Machine-learning estimates, not calculations

Crystal & Method & Remark & Ideal work of separation [J/m2] \\
\hline
hexagonal Mo₂GaC(101̄0)/cubic potassium chloride (100) & ML-r2SCAN+rVV10 & this method failed a lab check: work of separation & 0.3 \\
orthorhombic AuSn₄(001)/rhombohedral MgAl₂Se₄(0001) & ML-r2SCAN+rVV10 & this method failed a lab check: work of separation & 0.3 \\
cubic nickel monoaluminide (110)/cubic strontium titanate (110) & ML-r2SCAN+rVV10 & this method failed a lab check: work of separation & 1.3 \\
cubic Sc₃InN(100)/cubic TiIr₃(100) & ML-r2SCAN+rVV10 & - & 4.7 \\
yellow thallium iodide (010)/orthorhombic yttrium orthoaluminate (110) & ML-r2SCAN+rVV10 & - & 0.7 \\
tetragonal MnIr(101)/hexagonal NbAu₂(101̄0) & ML-r2SCAN+rVV10 & - & 4.5 \\
Y(0001) on SrF2(111) (fluorite structure) & ML-r2SCAN+rVV10 & this method failed a lab check: a work of adhesion's change between two substrates & 0.7 \\
GdFeO3-type SRO(100)/cubic LaRh₂(110) & ML-r2SCAN+rVV10 & - & 3.5 \\